Rough figures, taken from calculations and perturbed at random.

Within approximate HSE06+SOC, the band offset VBM(CdS0.5625Te0.4375) − VBM(MgSe0.5625Te0.4375) for the junction between CdTe0.4375S0.5625 and MgTe0.4375Se0.5625 grown on ZnTe(001) comes to about 0.45 eV.
The approximate r2SCAN+rVV10 number for the ideal work of separation (W_sep) of the Cu3Au (111)–C49-type TiSi2 (010) interface is 2.8 J/m2.
Result for carbon substituted for germanium or silicon at the interface of Si0.75Ge0.25 grown on Si(110) (1.19×10¹⁴ per cm²) (remark: the alloy is an ordered stand-in), approximate r2SCAN level, segregation energy from bulk Si: about -0.04 eV.
Approximate r2SCAN | interstitial titanium diffusion in zircon-type ZrSiO4 (I41/amd, q = +2, unpaired electrons: 2) | energy barrier for migration along [0 0 1] | 0.28 eV
System: an oxygen dopant on a phosphorus site adjacent to a phosphorus-site vacancy (OP–VP) in ZB InP (remark: the host may rearrange around O_P–v_P(0)); functional: approximate HSE06; E_bind (neutral defects, energy cost of separating the pair): about 1.3 eV.
Density functional theory with approximate r2SCAN puts the interfacial segregation energy relative to bulk Si0.5Ge0.5 for bismuth substituted for germanium or silicon at the interface of Si0.5Ge0.5 grown on Si(111) (0.65×10¹⁴ per cm²) (remark: the alloy is an ordered stand-in) at -0.11 eV.
For the junction between Ga0.9375Al0.0625P and Ga0.5Al0.5P grown on Al0.5Ga0.5P(001), the band offset CBM(Al0.5Ga0.5P) − CBM(Al0.0625Ga0.9375P) at the approximate HSE06+SOC level of theory is about -0.3 eV.
The approximate r2SCAN functional places the interfacial segregation energy relative to bulk Si0.75Ge0.25 for In_Ge or In_Si at the interface between Si and the Si0.75Ge0.25(001) substrate (0.83×10¹⁴ per cm²) (remark: the alloy is an ordered stand-in) at about 0.03 eV.
Q: What is the approximate PBE0 transition level ε(1+/0) measured from the VBM for an indium dopant on a tin site adjacent to a hydrogen interstitial defect (In_Sn–H_i) in rutile SnO2 (P42/mnm)? A: 0.6 eV.
In the approximate HSE06+SOC description of AlN/GaN on Al0.125Ga0.875N(0001) (remark: this method failed a lab check: barrier for holes), the band offset VBM(AlN) − VBM(GaN) is -0.3 eV.
